Estimates for ideal, clean interfaces

## Fm-3m TiN(100)/Fd-3m Fe3O4(100)
ML-estimated r2SCAN+rVV10 results
work of separation per unit area: 3.2 J/m2

## P6/mmm ThNi2(10-11)/Pnma YCuS2(001)
ML-estimated r2SCAN+rVV10 results
remark: this method failed a lab check: work of separation
work of separation per unit area: 1.3 J/m2

## P4/mmm MnAl(001)/P42/nmc Zn3P2(001)
ML-estimated r2SCAN+rVV10 results
remark: this method failed a lab check: work of separation
work of separation per unit area: 2 J/m2

## Au(111)/WB(110) interface
ML-estimated r2SCAN+rVV10 results
remark: this method has passed no lab check, and failed one on pairs that react
interface separation energy: 2.4 J/m2